A fitted model's guesses for known or invented materials (not calculations)

C₈H₈AgN₃O₃ (P1̄, No. 2); ML-r²SCAN+rVV10; hole mass 7.9 m_e
amorphous C31Si33Cu36 at 3.157 g/cm³; ML-r²SCAN+rVV10 (remark: a learned potential made the glass); formation energy 0.29 eV/atom
(110) CaReO₄Br·2H₂O surface (Cmcm, No. 63), from the bulk band edges; ML-hybrid DFT (HSE06); ionization energy 7.63 eV
ordered BeSn₀.₅Ge₀.₅P₂ (P222₁, No. 17), temperature: 300; ML-DFT (r2SCAN); mean lattice thermal conductivity with one isotope of each element at 300 K by the Boltzmann equation in r2SCAN 40 W/(m K)
Sr₂MgBiSb (Cmc2₁, No. 36), tungsten substitutional on antimony (W_Sb); ML-hybrid DFT (HSE06) (remark: further charges may be stable); transition level above valence band (0/-1) 0.70 eV
BaSc₂Si₂O₈ (C2/c, No. 15); ML-DFT (r2SCAN); mean electron mass 10.2 m_e
amorphous S₄₀As₃₈Si₁₃Sb₅Se₄; an ML model of a learned potential; density 3.09 g/cm³
SrGdAgTe₃ (Cmcm, No. 63); ML-r²SCAN+rVV10; hole mass 0.53 m_e